Estimates for ideal, clean interfaces

## Ba(110) on CaWO4(112) (scheelite structure)
estimated r2SCAN+rVV10 results
remark: this method failed a lab check: a work of adhesion's change between two substrates
work of separation: 0.91 J/m²

## LaSeF(10$\bar{1}$0) covered by TiSi$_{2}$(010) (Fddd)
estimated r2SCAN+rVV10 results
remark: this method failed a lab check: work of separation
work of separation: 0.89 J/m²

## FeAs$_{2}$(001) covered by MgMoN$_{2}$(10$\bar{1}$0)
estimated r2SCAN+rVV10 results
work of separation: 2.06 J/m²

## Ir(111) covered by ScAl$_{3}$(100)
estimated r2SCAN+rVV10 results
work of separation: 5.1 J/m²

## RuSb$_{2}$(010) covered by TiC(100)
estimated r2SCAN+rVV10 results
remark: this method failed a lab check: work of separation
work of separation: 1.32 J/m²

## I4/mcm Ir3Si(001) on I-42m Zr3GeO8(001)
estimated r2SCAN+rVV10 results
remark: this method failed a lab check: work of separation
work of separation: 1.8 J/m²

## Im-3m Fe(110) on P63/mmc Pt2B(0001)
estimated r2SCAN+rVV10 results
work of separation: 4.12 J/m²

## P63/mmc ZrNi3(10-11) on P41212 SiO2(001)
estimated r2SCAN+rVV10 results
remark: this method failed a lab check: work of separation
work of separation: 2.74 J/m²

## AlAs(110) covered by Sr$_{3}$Ti$_{2}$O$_{7}$(001)
estimated r2SCAN+rVV10 results
work of separation: 1.09 J/m²

## TmAu(111) covered by Sm(0001)
estimated r2SCAN+rVV10 results
work of separation: 2.33 J/m²

## Pm-3m VTc(110) on P63/mmc Mg(0001)
estimated r2SCAN+rVV10 results
work of separation: 2.88 J/m²

## P63/mmc Ti(10-10) on Cmcm LaRh(010)
estimated r2SCAN+rVV10 results
work of separation: 2.65 J/m²

## Pm-3m Ti3InN(100) on I-42d MgGeP2(101)
estimated r2SCAN+rVV10 results
remark: this method failed a lab check: work of separation
work of separation: 2.6 J/m²

## Pm-3m Sr3SnO(100) on P63/mmc Ta2AlC(0001)
estimated r2SCAN+rVV10 results
work of separation: 2.17 J/m²

## NbSb$_{2}$(10$\bar{1}$) covered by Pt(100)
estimated r2SCAN+rVV10 results
work of separation: 3.03 J/m²

## TiN(100) covered by Ag(110)
estimated r2SCAN+rVV10 results
work of separation: 1.28 J/m²

## Fm-3m NbN(100) on Fm-3m Mg2Ge(110)
estimated r2SCAN+rVV10 results
remark: this method failed a lab check: work of separation
work of separation: 1.46 J/m²

## bcc W(110) covered by AlB2-type YSi$_{2}$(10$\bar{1}$0)
estimated r2SCAN+rVV10 results
work of separation: 3.84 J/m²

## Sr-terminated orthorhombic perovskite-structured SrSnO$_{3}$(010)/CuZn(110) interface
estimated r2SCAN+rVV10 results
remark: this method failed a lab check: a work of adhesion's change between two substrates
work of separation: 0.8 J/m²

## P-6m2 MoP(0001) on R-3 YI3(0001)
estimated r2SCAN+rVV10 results
remark: this method failed a lab check: work of separation
work of separation: 0.73 J/m²

## wolframite-structured ZnWO$_{4}$(010)/Pb(001) interface
estimated r2SCAN+rVV10 results
remark: this method failed a lab check: a work of adhesion's change between two substrates
work of separation: 0.43 J/m²

## Cu$_{2}$CdSnTe$_{4}$(101) covered by Na$_{3}$OCl(110)
estimated r2SCAN+rVV10 results
work of separation: 0.79 J/m²

## Pmn21 Ag3PS4(010) on P6/mmm Li3N(11-20)
estimated r2SCAN+rVV10 results
work of separation: 1.42 J/m²

## I4/mmm Bi2O2Se(101) on Pnnm Bi2O2S(110)
estimated r2SCAN+rVV10 results
work of separation: 1.26 J/m²

## P63mc AlN(11-20) on Pm-3m Rb3AuO(110)
estimated r2SCAN+rVV10 results
work of separation: 0.47 J/m²

## Os(0001) covered by Mo$_{3}$Ge(111)
estimated r2SCAN+rVV10 results
work of separation: 5.22 J/m²

## I4/m Ti5Se4(110) on R-3c GaBO3(10-14)
estimated r2SCAN+rVV10 results
remark: this method failed a lab check: work of separation
work of separation: 0.81 J/m²

## ilmenite-type CaSnO$_{3}$(0001) covered by LiO(0001)
estimated r2SCAN+rVV10 results
work of separation: 1.59 J/m²

## LiF(100) covered by Pd$_{7}$Se$_{2}$(001)
estimated r2SCAN+rVV10 results
remark: this method failed a lab check: work of separation
work of separation: 0.38 J/m²

## Li-terminated γ-LiAlO2-structured LiAlO$_{2}$(101)/Co(0001) interface
estimated r2SCAN+rVV10 results
remark: this method failed a lab check: a work of adhesion's change between two substrates
work of separation: 0.84 J/m²

## Ir$_{4}$Si$_{5}$(001) covered by Sn(110)
estimated r2SCAN+rVV10 results
work of separation: 2.13 J/m²

## Ar(111) covered by Ti$_{5}$Si$_{3}$(0001)
estimated r2SCAN+rVV10 results
remark: this method failed a lab check: work of separation
work of separation: 0.24 J/m²